C49-TiSi2 contact to ZnTe(001) by ML-r2SCAN -> interfacial energy γ 0.86 J m-2
LaRh2 contact to CdS(10-10) by ML-r2SCAN -> interfacial energy γ -0.74 J m-2
TiAl2 contact to CdS(0001) by ML-r2SCAN -> interfacial energy γ 0.17 J m-2
GdB2 contact to BeTe(001) by ML-r2SCAN -> interfacial energy γ 0.03 J m-2
Hf4CuSi4 contact to Cd2SeTe(001) by ML-r2SCAN -> interfacial energy γ 0.35 J m-2
VPt3 on GaP(001) by ML-r2SCAN -> interfacial energy γ 0.55 J m-2
NbGa3 contact to AlGaAs2(001) by ML-r2SCAN -> interfacial energy γ 1.09 J m-2
Nb4N5 on AlN(0001) by ML-r2SCAN -> interfacial energy γ 1.21 J m-2
RhO2 contact to CdS(000-1) by ML-r2SCAN -> interfacial energy γ -0.10 J m-2
CoSi contact to AlGaN2(10-10) by ML-r2SCAN -> interfacial energy γ 2.24 J m-2
ErAs contact to N-terminated diamond(100) by ML-r2SCAN -> interfacial energy γ 2.64 J m-2
VSb2 on InAlP2(110) by ML-r2SCAN -> interfacial energy γ 0.88 J m-2